Machine-learning estimates, not calculations

Within ML-predicted r2SCAN+rVV10, P$\bar{6}$m2 WC(10$\bar{1}$0) grown on I4/mcm Ba$_{3}$TiS$_{5}$(001) (remark: this method failed a lab check: work of separation) is found to have a work of separation W$_{sep}$ of 1.35 J m-2.
a Cu$_{3}$Au(111) coating on TaN-terminated Ta$_{2}$N($\bar{1}$2$\bar{1}$1) was studied in ML-predicted r2SCAN+rVV10 (remark: this method has passed no lab check, and failed one on pairs that react), where its work of separation W$_{sep}$ equals 3.21 J m-2.
Within ML-predicted r2SCAN+rVV10, Fm-3m VH2(111) on P63/mmc InSe(0001) (remark: this method failed a lab check: work of separation) is found to have a work of separation W$_{sep}$ of 0.32 J m-2.
Fm$\bar{3}$m Ir(110) grown on P$\bar{6}$m2 LiPd(10$\bar{1}$1) was studied in ML-predicted r2SCAN+rVV10, where its work of separation W$_{sep}$ equals 3.62 J m-2.
Within ML-predicted r2SCAN+rVV10, P4/mmm CoPt(001) grown on Im$\bar{3}$m Ir$_{3}$Ge$_{7}$(100) is found to have a work of separation W$_{sep}$ of 3.58 J m-2.
Within ML-predicted r2SCAN+rVV10, Pm$\bar{3}$m YAg(111) grown on Fm$\bar{3}$m Cu(100) is found to have a work of separation W$_{sep}$ of 2.67 J m-2.
Within ML-predicted r2SCAN+rVV10, P$\bar{3}$m1 Sc$_{2}$C(01$\bar{1}$1) grown on I4/m Ga$_{2}$Te$_{5}$(101) (remark: this method failed a lab check: work of separation) is found to have a work of separation W$_{sep}$ of 1.9 J m-2.
Cmce CoGe$_{2}$(110) grown on P4/mmm TiAlN$_{2}$(001) [rock salt (100)] was studied in ML-predicted r2SCAN+rVV10, where its work of separation W$_{sep}$ equals 2.81 J m-2.
I4$_{1}$/amd Sn(100) grown on P4$_{2}$/nmc ZrO$_{2}$(100) was studied in ML-predicted r2SCAN+rVV10 (remark: this method failed a lab check: work of separation), where its work of separation W$_{sep}$ equals 0.6 J m-2.
P4/mmm CoPt(001) grown on Pna2$_{1}$ ZnGeN$_{2}$(010) was studied in ML-predicted r2SCAN+rVV10 (remark: this method failed a lab check: work of separation), where its work of separation W$_{sep}$ equals 2.99 J m-2.
F$\bar{4}$3m ZnTe(110) grown on Fm$\bar{3}$m LiF(100) was studied in ML-predicted r2SCAN+rVV10, where its work of separation W$_{sep}$ equals 0.17 J m-2.
P63/mmc V2GaC(0001) on I-42d SiO2(101) was studied in ML-predicted r2SCAN+rVV10 (remark: this method failed a lab check: work of separation), where its work of separation W$_{sep}$ equals 3.07 J m-2.
Im$\bar{3}$m Fe(110) grown on I4/mcm Mo$_{5}$Si$_{3}$(101) was studied in ML-predicted r2SCAN+rVV10, where its work of separation W$_{sep}$ equals 4.75 J m-2.
Cmcm CrB(111) grown on F$\bar{4}$3m CdSe(110) was studied in ML-predicted r2SCAN+rVV10 (remark: this method failed a lab check: work of separation), where its work of separation W$_{sep}$ equals 1.07 J m-2.
Within ML-predicted r2SCAN+rVV10, Pm$\bar{3}$m VRh$_{3}$(100) grown on Pm$\bar{3}$m KMnF$_{3}$(100) (remark: this method failed a lab check: work of separation) is found to have a work of separation W$_{sep}$ of 1.72 J m-2.
Within ML-predicted r2SCAN+rVV10, Pa$\bar{3}$ CuS$_{2}$(110) grown on Pm$\bar{3}$m NbIr$_{3}$(110) is found to have a work of separation W$_{sep}$ of 4.06 J m-2.
P6$_{3}$/mmc Ta$_{2}$AlC(0001) grown on Pm$\bar{3}$m TiRe(100) was studied in ML-predicted r2SCAN+rVV10, where its work of separation W$_{sep}$ equals 5.96 J m-2.
P6$_{3}$/mmc LaSeF(10$\bar{1}$0) grown on F$\bar{4}$3m GaAs(110) was studied in ML-predicted r2SCAN+rVV10, where its work of separation W$_{sep}$ equals 0.43 J m-2.
Within ML-predicted r2SCAN+rVV10, Fm$\bar{3}$m Ag(111) grown on P6/mmm YCu$_{5}$(0001) is found to have a work of separation W$_{sep}$ of 2.85 J m-2.
P2$_{1}$2$_{1}$2$_{1}$ Ag$_{2}$SiO$_{3}$(010) grown on Fm$\bar{3}$m RbCl(110) was studied in ML-predicted r2SCAN+rVV10, where its work of separation W$_{sep}$ equals 0.58 J m-2.
Within ML-predicted r2SCAN+rVV10, P6$_{3}$/mmc Zr(0001) grown on Pnma LaRhO$_{3}$(100) (remark: this method failed a lab check: work of separation) is found to have a work of separation W$_{sep}$ of 5.87 J m-2.
cubic Rb₂PtCl₆(111)/rhombohedral RbTmO₂(0001) was studied in ML-predicted r2SCAN+rVV10, where its work of separation W$_{sep}$ equals 0.5 J m-2.
Within ML-predicted r2SCAN+rVV10, Im$\bar{3}$m Cr(100) grown on Fm$\bar{3}$m HoS(100) is found to have a work of separation W$_{sep}$ of 1.64 J m-2.
Within ML-predicted r2SCAN+rVV10, Pnma Ru4Si3(001) on Pna21 MgGeN2(010) (remark: this method failed a lab check: work of separation) is found to have a work of separation W$_{sep}$ of 2.34 J m-2.